Estimated by a model fitted to DFT

At the ML-r²SCAN+rVV10 level, NbP(103) [I4$_{1}$md]/CrB$_{4}$(100) [Pnnm] shows a work of separation W$_{sep}$ of 3.66 J/m^2.
According to ML-r²SCAN+rVV10, Pm-3m NdCd(111) on P63/mmc Re(0001) has a work of separation W$_{sep}$ of 3.2 J/m^2.